Surrogate-model predictions

According to estimated r2SCAN+rVV10, Hf3Si2(100) [P4/mbm] on a Ba2OTe(001) [P4/nmm] substrate (remark: this method failed a lab check: work of separation) has a work per unit area to separate the interface into two free surfaces of 1.24 J/m^2.